Note: every value here is a machine-learned estimate of the named method's result; none was calculated or measured. Some random noise has been added.

For the Co(0001)/Y2O3(110) (bixbyite structure) interface with O at a dose of 6.3e14 cm^-2 (remark: this method failed a lab check: a work of adhesion's change between two substrates), the relaxed separation work (lower of the values for leaving the impurity on the film or on the substrate) expected from ML-r2SCAN+rVV10 is 1.0 J/m2.
The ML-r2SCAN functional places the impurity-modified work of separation for an overlayer of Mo(110) on β-YF3-type YF3(010) with 1.4e15 atoms/cm² of Cl at the buried interface (remark: not checked against measurements) at about 0.1 J/m2.
Property: segregation energy (minimum dopant energy over interface sites minus its energy within the semiconductor); system: VB on Ge(001) with one In atom in place of a host Ge atom at the interface (remark: an idealized interface); ML-r2SCAN value: -0.8 eV.
With the ML-r2SCAN+rVV10 functional, the interfacial work of separation (both surfaces relaxed, impurity retained by the one that binds it more strongly) for the Nb(110)/anti-CdI2-type Ta2C(0001) boundary decorated with 3.0 atoms/nm² of C (remark: this method has passed no lab check, and failed one on pairs that react) works out to 5.79 J/m2.
Note that the ML-HSE06 complex binding energy (sum of the two neutral formation energies minus that of the neutral pair) for monolayer WS2 with the Mg_W substitutional defect sitting right next to a vacant S site is 1.48 eV.
The value we adopt for the ML-r2SCAN+rVV10 work of adhesion (energy per area to part the interface into relaxed surfaces, leaving the impurity where the energy is lower) of the Au(111)/WO3(001) (monoclinic tungsten trioxide structure) boundary decorated with 9.2 S atoms per square nanometre (remark: this method failed a lab check: a work of adhesion's change between two substrates) is about 0.3 J/m².
The table lists the ML-r2SCAN+rVV10 work of separation for a film of In(101) on C-ended ζ-Fe2N-type W2C(110) with 3.8 atoms of Cl per square nanometre at the interface (remark: this method has passed no lab check, and failed one on pairs that react) as about 1.14 J/m².
The ML-HSE06 total complex binding energy (summed formation energies of the neutral constituents minus that of the neutral cluster) for the C3BV cluster in Ge (Fd-3m) is 0.82 eV.
Density functional theory with ML-r2SCAN puts the segregation energy (best interface site versus semiconductor bulk, negative values favour pile-up) for Bi on the Si sublattice at the junction of Ir and Si(111) (remark: an idealized interface) at -0.7 eV.
With the ML-r2SCAN functional, the interfacial segregation energy (energy at the preferred interface site, taking the semiconductor interior as zero) for Al at an interstitial site at the interface of SiGe(001) with an overlayer of amorphous ScTaO4 (remark: an idealized interface; a learned potential made the glass) works out to about -4.82 eV.
Entry for substitutional vanadium on the Si site with a single Na atom replacing Si as its nearest neighbour in silicon: ML-HSE06 pair binding energy (neutral charge states, negative if unbound) = 3.0 eV.
The short answer is that the ML-HSE06 overall cluster binding energy (all species neutral, positive when more stable than the fully separated parts) for a single SeAsV defect in Si (Fd-3m) is about 4.47 eV.
